orthorhombic CaAlGe (space group Pnma) by ML-DFT-r2SCAN => imaginary part of the dielectric constant due to interband transitions at 2 eV 17.9
PtInSn (space group P4/nmm) by ML-DFT-r2SCAN => solar energy absorption of an opaque layer 33.6 %
orthorhombic CoRhAs2 (space group Cccm) by ML-DFT-r2SCAN => DOS at the Fermi level 0.394 per eV per atom
MgBi2O4 (space group P42/mbc), neutral Mg vacancy, Mg-rich by ML-DFT-r2SCAN => ΔM_net 0.01 μB
In0.6875Ga0.3125As/In0.0625Al0.6875Ga0.25As0.5625Sb0.4375 on In0.75Al0.25As(001) by ML-HSE06+SOC => predicted band gap of In0.6875Ga0.3125As 0.403 eV
Nb7Ga7FeO29 (space group P1) by ML-r2SCAN+U => energy gain of the FM state over the most stable alternative spin configuration 0 meV per magnetic atom
orthorhombic La3GaGe3 (space group Imm2) by ML-DFT-r2SCAN => electronic density of states at the Fermi level N(EF) 0.473 per eV per atom
hexagonal Al4PtS3 (space group P6_3/mmc) by ML-DFT-r2SCAN => mean atomic volume 18.1 Å3/atom
monoclinic TiNb2S4 (space group C2/m) by ML-DFT-r2SCAN => vm 4.03 km s⁻¹
orthorhombic BaSr3Zn9Ga24Sn2 (space group Ibam) by ML-DFT-r2SCAN => mass density 6.22 g/cm³
hexagonal Mn2BiTe (space group P-6m2) by ML-DFT-r2SCAN => dip reflectivity R_dip 47.2 %
RhPSe (space group P213), N on Se's site, in the growth that favours it most by ML-r2SCAN with HSE06 band edges (remark: further charges may be stable) => formation energy E_f of the defect with charge -1 for a Fermi level at the top of the valence band 4.04 eV
triclinic Ti4H8Na2N8O10 (space group P-1) by ML-r2SCAN+rVV10 shifted to the HSE06 gap => real refractive index (589 nm) 2.02
monoclinic ordered Li2MgZr0.5Ti0.5O4 (space group C2) by ML-DFT-r2SCAN => mean atomic volume 9.51 Å3/atom
orthorhombic Fe2Ru5Sn (space group Pbam) by ML-DFT-r2SCAN => imaginary part of the dielectric constant due to interband transitions at 1.25 eV 58.1
cubic CuAl5S8 (space group F-43m) by ML-r2SCAN+rVV10 and r2SCAN => e⁻ polaron eff. mass 0.49 m0
hexagonal CeCd3P3 (space group P6_3/mmc) by ML-r2SCAN shifted to the HSE06 gap => refractive index for 589 nm light polarised normal to the c axis 3.78
monoclinic LiMg2InS4 (space group P2/m), 300 K by ML-r2SCAN+rVV10 => median phonon group velocity (heat-carrying modes) 3.10 km s⁻¹
cubic Ir5Zn8 (space group I-43m) by ML-DFT-r2SCAN => magnitude of the spin polarisation P at the Fermi energy 6.5 %
trigonal K2TiF6 (space group P-3m1) by ML-r2SCAN+U => phonon free energy at 298 K 2 meV/atom
orthorhombic Sr2Be3CoB10Ir (space group Amm2) by ML-DFT-r2SCAN => Debye temperature 761 K
AuIn5Te8 (space group R3) by ML-r2SCAN shifted to the HSE06 gap => Δn (long-wavelength limit) 0.054
triclinic CrGa4RhF18 (space group P-1) by ML-r2SCAN+U and HSE06 => refractive index 1.536
Na6GeWSe8 (space group F-43m), at 300 K by ML-DFT-r2SCAN => frequency at which the normalised accumulated lattice thermal conductivity reaches 90% 74.0 1/cm